Calculated results with some random noise added

compound	symmetry	case	theory	remark	result
wurtzite gallium(III) nitride	P6₃mc	calcium–silicon defect pair (Ca_Ga–Si_Ga)	approximate HSE06	-	binding energy E_b (Ca_Ga⁻ + Si_Ga⁺ -> (Ca_Ga-Si_Ga)⁰, > 0 is attractive) 0.66 eV
monoclinic hafnium dioxide	-	niobium–nitrogen defect pair (Nb_Hf–Nᵢ)	approximate HSE06	Nb_Hf–N_i can rearrange into a lower defect; N_i can rearrange into a lower defect	binding energy E_b (Nb_Hf⁺ + Nᵢ⁺ -> (Nb_Hf-Nᵢ)²⁺, > 0 is attractive) 0.21 eV
rhombohedral LaAlO3	R-3c	F on O's site next to F on O's site	approximate HSE06	-	binding energy E_b (F_O⁺ + F_O⁺ -> (F_O-F_O)²⁺, > 0 is attractive) -0.19 eV
4H-carborundum	-	boron–boron defect pair (B_C–B_Si)	approximate HSE06	-	binding energy E_b (B_C⁰ + B_Si⁻ -> (B_C-B_Si)⁻, > 0 is attractive) 0.44 eV
MgO	Fm-3m	Na on Mg's site next to Ti on Mg's site	approximate HSE06	-	binding energy E_b (Na_Mg⁻ + Ti_Mg⁰ -> (Na_Mg-Ti_Mg)⁻, > 0 is attractive) -0.48 eV
α-calcium difluoride	-	vacancy–hydrogen defect pair (V_Ca–Hᵢ)	approximate HSE06	the host may rearrange around v_Ca–H_i(+1); the host may rearrange around v_Ca(0)	binding energy E_b (V_Ca⁰ + Hᵢ⁺ -> (V_Ca-Hᵢ)⁺, > 0 is attractive) 1.32 eV
bixbyite indium sesquioxide	-	magnesium–vacancy defect pair (Mg_In–V_O)	approximate HSE06	-	binding energy E_b (Mg_In⁻ + V_O²⁺ -> (Mg_In-V_O)⁺, > 0 is attractive) 1.59 eV
beta-gallia	C2/m	aluminum–zirconium defect pair (Al_Ga–Zr_Ga)	approximate HSE06	-	binding energy E_b (Fermi level at the host's own trapped hole's level, > 0 is attractive) 0.12 eV
2H-tungsten disulphide	-	rhenium–vacancy defect pair (Re_W–V_W)	approximate HSE06	the donor level of Re_W is probably too deep	binding energy E_b (Re_W⁰ + V_W²⁻ -> (Re_W-V_W)²⁻, > 0 is attractive) 1.07 eV
wurtzite zinc(II) oxide	-	copper–silicon defect pair (Cu_Zn–Si_Zn)	approximate HSE06	-	binding energy E_b (E_F at midgap, > 0 is attractive) 0.04 eV
alpha-quartz silicon dioxide	-	magnesium–lithium defect pair (Mg_Si–Liᵢ)	approximate HSE06	the host may rearrange around Mg_Si–Li_i(+2); the host may rearrange around Mg_Si(+1); a lower state of Mg_Si(+1) may be missing	binding energy E_b (Mg_Si⁺ + Liᵢ⁺ -> (Mg_Si-Liᵢ)²⁺, > 0 is attractive) -0.2 eV
zincblende gallium(III) arsenide	-	sulfur–tin defect pair (S_As–Sn_Ga)	approximate HSE06	-	binding energy E_b (S_As⁺ + Sn_Ga⁺ -> (S_As-Sn_Ga)²⁺, > 0 is attractive) -0.07 eV
α-aluminium oxide	R-3c	calcium–germanium defect pair (Ca_Al–Ge_Al)	approximate HSE06	-	binding energy E_b (Ca_Al⁻ + Ge_Al⁺ -> (Ca_Al-Ge_Al)⁰, > 0 is attractive) 0.43 eV
zincblende SiGe	F-43m	tin–fluorine defect pair (Sn_Ge–Fᵢ), ordered alloy phase	approximate HSE06	Sn_Ge–F_i(0) may not be converged; Sn_Ge(0) can rearrange into a lower defect; F_i can rearrange into a lower defect	binding energy E_b (neutral defects, > 0 is attractive) 0.21 eV
zincblende aluminium arsenide	-	beryllium–oxygen defect pair (Be_Al–O_As)	approximate HSE06	-	binding energy E_b (E_F at the VBM, > 0 is attractive) 1.25 eV
wurtzite aluminium nitride	P6₃mc	hafnium–hafnium defect pair (Hf_Al–Hf_Al)	approximate HSE06	-	binding energy E_b (Hf_Al⁰ + Hf_Al⁺ -> (Hf_Al-Hf_Al)⁺, > 0 is attractive) 0.86 eV
cubic Y2O3	Ia-3	Zr on Y's site next to Zr on Y's site	approximate HSE06	-	binding energy E_b (Zr_Y⁰ + Zr_Y⁰ -> (Zr_Y-Zr_Y)⁰, > 0 is attractive) 0.29 eV
molybdenite (molybdenum(IV) sulfide)	P6₃/mmc	tantalum–vacancy defect pair (Ta_Mo–V_Mo)	approximate HSE06	-	binding energy E_b (Ta_Mo⁻ + V_Mo⁻ -> (Ta_Mo-V_Mo)²⁻, > 0 is attractive) -0.54 eV
diamond-cubic germanium	Fd-3m	antimony–vacancy pair (Sb_Ge–V_Ge)	approximate HSE06	-	binding energy E_b (Sb_Ge⁺ + V_Ge⁴⁻ -> (Sb_Ge-V_Ge)³⁻, > 0 is attractive) 1.07 eV
β-trisilicon tetranitride	-	germanium–phosphorus defect pair (Ge_Si–P_Si)	approximate HSE06	-	binding energy E_b (Ge_Si⁰ + P_Si⁺ -> (Ge_Si-P_Si)⁺, > 0 is attractive) -0.17 eV
monoclinic zirconium oxide	P2₁/c	gallium–magnesium defect pair (Ga_Zr–Mg_Zr)	approximate HSE06	-	binding energy E_b (E_F at the CBM, > 0 is attractive) -0.36 eV
diamond cubic Si	Fd-3m	N on Si's site next to Sn on Si's site	approximate HSE06	-	binding energy E_b (N_Si⁻ + Sn_Si⁰ -> (N_Si-Sn_Si)⁻, > 0 is attractive) 0.22 eV
hafnium zirconate	Pc	tungsten–vacancy defect pair (W_Hf–V_Zr), ordered alloy phase	approximate HSE06	v_Zr can rearrange into a lower defect; a level of W_Hf–v_Zr may be missing	binding energy E_b (W_Hf⁺ + V_Zr⁴⁻ -> (W_Hf-V_Zr)³⁻, > 0 is attractive) 0.9 eV
zincblende gallium(III) phosphide	-	oxygen–oxygen defect pair (O_P–O_P)	approximate HSE06	-	binding energy E_b (E_F at the CBM, > 0 is attractive) 0.27 eV
c-boron nitride	-	beryllium–silicon defect pair (Be_B–Si_B)	approximate HSE06	-	binding energy E_b (neutral defects, > 0 is attractive) 6.43 eV
zircon-type hafnium orthosilicate	-	lanthanum–yttrium defect pair (La_Hf–Y_Hf)	approximate HSE06	-	binding energy E_b (E_F at midgap, > 0 is attractive) -0.18 eV
rutile titania	-	niobium–vacancy defect pair (Nb_Ti–V_Ti)	approximate HSE06	sensitive to the host's soft mode	binding energy E_b (Nb_Ti⁺ + V_Ti⁴⁻ -> (Nb_Ti-V_Ti)³⁻, > 0 is attractive) 0.23 eV
2H-tungsten(IV) selenide	P6₃/mmc	chlorine–oxygen defect pair (Cl_Se–O_Se)	approximate HSE06	-	binding energy E_b (Cl_Se⁺ + O_Se⁰ -> (Cl_Se-O_Se)⁺, > 0 is attractive) -0.16 eV
Cu2O	Pn-3m	interstitial H next to interstitial H	approximate HSE06	the host may rearrange around H_i–H_i(-2); the host may rearrange around H_i(-1)	binding energy E_b (Hᵢ⁻ + Hᵢ⁻ -> (Hᵢ-Hᵢ)²⁻, > 0 is attractive) 1.28 eV